Estimates for ideal, clean interfaces

| crystal | theory | remark | work of separation [J/m²] |
|---|---|---|---|
| LiI(100) with a VTc(110) overlayer | ML-estimated r²SCAN+rVV10 | this method failed a lab check: work of separation | 0.74 |